Formula & Theory & Remark & Work of separation [J/m²] \\
\hline
Ir(001) on VSi2(11−21) (C40 structure) & ML-r²SCAN+rVV10 & this method failed a lab check & 5.30 \\
CuZn(110) on TiO2(100) (rutile structure) & ML-r²SCAN+rVV10 & this method failed a lab check & 0.62 \\
Ce(001) on BeO(10−10) (wurtzite structure) & ML-r²SCAN+rVV10 & this method failed a lab check & 0.94 \\
MoB$_{2}$(01$\bar{1}$2) (rhombohedral MoB$_{2}$ type)–Pb(111) interface & ML-r²SCAN+rVV10 & this method failed a lab check & 1.94 \\
WSi-terminated W$_{5}$Si$_{3}$(110) (W5Si3 type)–NiAl(110) interface & ML-r²SCAN+rVV10 & this method failed a lab check & 3.81 \\
SnO$_{2}$(110) (rutile type)–Nb(110) interface & ML-r²SCAN+rVV10 & this method failed a lab check & 3.32 \\
LiTaO$_{3}$(11$\bar{2}$0) (lithium niobate type)–Li(110) interface & ML-r²SCAN+rVV10 & this method failed a lab check & 1.52 \\
B-terminated NbB$_{2}$(0001) (aluminium diboride type)–Ni(001) interface & ML-r²SCAN+rVV10 & this method failed a lab check & 4.88 \\
Mg(0001) on SiC(10−10) (4H structure) & ML-r²SCAN+rVV10 & this method failed a lab check & 2.46 \\
S-terminated Ti$_{2}$SC(0001) (211 MAX type)–Rh(111) interface & ML-r²SCAN+rVV10 & this method failed a lab check & 2.45 \\
Mo(110) on BeAl2O4(101) (olivine structure) & ML-r²SCAN+rVV10 & this method failed a lab check & 1.83 \\
Fe(110) on CoSi(110) (FeSi structure) & ML-r²SCAN+rVV10 & this method failed a lab check & 3.97 \\
Ni$_{2}$B(112) (CuAl2 type)–TiN(001) interface & ML-r²SCAN+rVV10 & this method failed a lab check & 2.55 \\
LaScO$_{3}$(001) (orthorhombic perovskite type)–CuAu(101) interface & ML-r²SCAN+rVV10 & this method failed a lab check & 1.11 \\
CuZn(110) on V-ended VB2(0001) (aluminium diboride structure) & ML-r²SCAN+rVV10 & this method failed a lab check & 4.18 \\
TiSi(110) (FeB type)–Ce(111) interface & ML-r²SCAN+rVV10 & this method failed a lab check & 2.69 \\
InTaO$_{4}$(010) (wolframite type)–Cu$_{3}$Au(111) interface & ML-r²SCAN+rVV10 & this method failed a lab check & 1.20 \\
TiAl(101) on SiO2(111) (α-cristobalite structure) & ML-r²SCAN+rVV10 & this method failed a lab check & 1.14 \\
Ta$_{3}$N$_{5}$(110) (pseudobrookite type)–W(110) interface & ML-r²SCAN+rVV10 & this method failed a lab check & 2.68 \\
MgO(110) (rock salt type)–Rh(001) interface & ML-r²SCAN+rVV10 & this method failed a lab check & 2.22 \\
LaScO$_{3}$(001) (orthorhombic perovskite type)–Ba(110) interface & ML-r²SCAN+rVV10 & this method failed a lab check & 0.92 \\
ZrO$_{2}$(110) (polar orthorhombic hafnia structure)–Al(001) interface & ML-r²SCAN+rVV10 & this method failed a lab check & 1.42 \\
V-terminated VB$_{2}$(0001) (aluminium diboride type)–Fe(110) interface & ML-r²SCAN+rVV10 & this method failed a lab check & 5.34 \\
OsB$_{2}$(110) (ruthenium diboride type)–Au(111) interface & ML-r²SCAN+rVV10 & this method failed a lab check & 2.58 \\